Estimates, from a fitted model

Columns: ML-estimated band gap [electron volts]; ML-estimated modulus of rigidity [GPa]; ML-estimated bulk modulus [GPa]; ML-estimated formation energy [eV per atom]; ML-estimated thermal conductivity [W m⁻¹ K⁻¹]
Zn2TeOs0.01Mo0.99O7: 4.0, 24, 45.5, -1.71, 1.44
GdCd2InNiS6: 1.7, 26, 65, -1.01, 0.98
KSe4SiSm: 2.6, 14, 24.5, -1.43, 0.95
AsGeK: 0.9, 19, 35.7, -0.41, 2.20
CdSe4SnTl2: 1.2, 13, 24.6, -0.49, 0.488
BaFeCuGe5O13: 2.8, 37, 90, -1.99, 2.67
Rb0.2K0.8DyS2: 3.8, 29, 46.1, -2.14, 2.78
Cd2Cu6Ge3S16Sb3: 1.8, 25, 55, -0.42, 0.93